MgH₄C₄O₄ [C2, #5] by ML-DFT (r2SCAN) → hole mass 5.5 m_e
Rb₅Ag₄P₅Au₆O₂₀ [Cm, #8] by ML-DFT (r2SCAN) → hole mass 1.65 m_e
AlV₂MoAsWSe₁₂ [P4₂nm, #102] by ML-r2SCAN+U → hole mass 2.45 m_e
LiCd₄Si₅O₁₅H [P1̄, #2] by ML-DFT (r2SCAN) → hole mass 7.8 m_e
CoSiP₂O₈ [C2/m, #12] by ML-DFT (r2SCAN) → hole mass 7.1 m_e
MoPN [R3m, #160] by ML-DFT (r2SCAN) → hole mass 0.47 m_e
Cu₂KCsTe₂O₂ [P2₁, #4] by ML-r2SCAN+rVV10, without spin-orbit coupling, averaged at 300 K, over all directions → mean hole mass 1.48 mₑ
TlBS₃ [P2₁/c, #14] by ML-DFT (r2SCAN) → hole mass 1.50 m_e
SnVO₇P [P1̄, #2] by ML-DFT (r2SCAN) → hole mass 7.4 m_e
ThAg₂SrS₄ [Pmn2₁, #31] by ML-r2SCAN+rVV10 → hole mass 0.96 m_e
MoW₃Tl₂O₁₂ [C2/m, #12] by ML-r2SCAN+U → hole mass 1.85 m_e
CuFeF4 [I4/mcm] by ML-DFT (r2SCAN) → hole mass 23.6 m_e
GaAlMgSe₄ [I4̄, #82] by ML-r2SCAN+rVV10 → hole mass 1.35 m_e
Li2NpBr6 [P-31c] by ML-r2SCAN+rVV10 → hole mass 7.9 m_e
ScCuSe₂ [Pnma, #62] by ML-r2SCAN+rVV10 → hole mass 0.66 m_e
Sr2MgTeO6 [R-3] by ML-DFT (r2SCAN) → hole mass 2.08 m_e
MgTlNaF₆ [P3̄1c, #163] by ML-DFT (r2SCAN) → hole mass 17.2 m_e
Hg₃Ta₂SO₄F₁₀ [Fdd2, #43] by ML-r2SCAN+rVV10 → hole mass 2.11 m_e
AlBiSr₂O₆ [R3̄, #148] by ML-DFT (r2SCAN) → hole mass 1.83 m_e
InTe₄ [P2₁2₁2₁, #19] by ML-r2SCAN+U → hole mass 1.16 m_e
AlGaMnTe₄ [P1̄, #2] by ML-r2SCAN+rVV10 → hole mass 0.89 m_e
BaGeB₂O₆ [R3̄c, #167] by ML-DFT (r2SCAN) → hole mass 2.74 m_e
K₅BrCl₄ [P4̄2m, #111] by ML-r2SCAN+rVV10 → hole mass 3.4 m_e
Ir₆H₇BrN₂O₃Sn [P2₁/c, #14] by ML-r2SCAN+rVV10 → hole mass 1.27 m_e